Estimated by a model fitted to DFT

Calculations on P42/ncm AuBr(001) on P-3m1 CaMg2Sb2(0001) with ML-r²SCAN+rVV10 yield an interfacial work of separation of 0.37 J/m2.
Calculations on TiN(001) on a zircon-structured HfSiO4(100) substrate with ML-r²SCAN+rVV10 (remark: this method failed a lab check: a work of adhesion's change between two substrates) yield an interfacial work of separation of 0.77 J/m2.